According to ML-DFT-r2SCAN, Y2Zr3Mn2 (space group R3m) has a predicted band gap of 0.0 eV. According to ML-DFT-HSE06, Cl_O in monoclinic La2SiO5 (space group C2/c) (remark: further charges may be stable) has a transition level above valence band (+1/0) of 5.3 eV. According to ML-r2SCAN with HSE06's shift, amorphous Si0.89B0.11O1.119N0.551 (remark: a learned potential made the glass; this method failed a lab check) has a predicted Tauc gap of 5.4 eV. According to ML-r2SCAN+rVV10, hexagonal RbK2AlAs2 (space group P-62c) has a bulk modulus of 22 GPa. According to ML-DFT-r2SCAN, a (110)-oriented surface of tetragonal CdSb2S6 (space group P42/mnm) has a surface energy of 0.2 J/m². According to an ML model of a dielectric-dependent hybrid + SOC, K0.5Ag0.5TaO3/BaSn0.25Ti0.75O3 on PbSnO3(001) (remark: this method failed a lab check) has a hole barrier from the first layer into the second of 0.2 eV. According to ML-r2SCAN+rVV10, a (001)-oriented surface of monoclinic CsYGeS3 (space group P21/m) has a surface energy of 0.3 J/m². At the ML-DFT-HSE06 level, amorphous Si0.86Ta0.1Mg0.04O1.487N0.349 (remark: a learned potential made the glass) shows a predicted gap with tail states of 3.8 eV. At the ML-DFT-r2SCAN level, Co2SnP (space group Pmmn) shows a shear modulus of 83 GPa. At the ML model of a dielectric-dependent hybrid + SOC level, the junction between AgNbO3 and PbSnxTi1−xO3 (x = 0.75), pseudomorphic on BiAl0.25Sc0.75O3(001) (remark: this method failed a lab check) shows a hole barrier from the first layer into the second of 0.2 eV. At the ML-DFT-r2SCAN level, a (0001)-oriented surface of trigonal GaRh4Ge2 (space group P-3m1) shows an adsorption energy of O by r2SCAN of 1.2 eV. At the ML model of a dielectric-dependent hybrid + SOC level, the junction between KxAg1−xNbO3 (x = 0.5) and KTaO3, pseudomorphic on PrScO3(001) (remark: this method failed a lab check) shows a hole barrier from the first layer into the second of 0.4 eV. According to ML-r2SCAN+U, trigonal Zr3U3V6CoO25 (space group P3m1) has a hole mass of 11 m_e. According to ML-r2SCAN+rVV10, the K-terminated KMgF3(001)/Al(111) interface (remark: this method failed a lab check) has a work of separation of 0.3 J/m². At the ML-r2SCAN+rVV10 level, a NiAl(110)/GeSe(100) stack (remark: this method failed a lab check) shows a work of separation of 1.0 J/m². At the ML-DFT-r2SCAN level, the (110) surface of Ag3Cd (space group I4/mmm) shows a surface energy of 1.0 J/m². At the ML-r2SCAN+D3 level, amorphous Ge60Si9S31 (remark: a learned potential made the glass) shows a formation energy of -0.1 eV/atom. According to ML-r2SCAN+rVV10 with HSE06 band edges, P-3m1 BaMg2P2(0001) on P42/mnm SnO2(100) has a valence offset (film less substrate) of 3.0 eV. According to ML-DFT-r2SCAN, amorphous SiO2/HfO2 with an oxide layer of 50% Mg and 50% Y (remark: a learned potential made the glass; this method failed a lab check; the HfO2 is largely crystalline) has a threshold shift of -0.37 V. At the ML-r2SCAN+rVV10 level, amorphous Si72Al24P4 oxynitride with 90% N (remark: a learned potential made the glass) shows a formation energy of -1.3 eV/atom. According to ML-DFT-r2SCAN, a (110)-oriented surface of tetragonal Li3Hg4SbS8 (space group P-4) has an ionization energy of 6.0 eV. At the ML-r2SCAN+rVV10 level, hexagonal Rb2GeSe (space group P63/mmc) shows a bulk modulus of 18 GPa. At the ML-r2SCAN+rVV10 level, hexagonal Cr2CuAs2 (space group P-6m2) shows a shear modulus of 41 GPa. At the ML-r2SCAN with hybrid band edges level, GaN with a Hf0.6P0.4O1.8 overlayer (remark: a learned potential made the glass; this method failed a lab check) shows an electron barrier of 3.0 eV.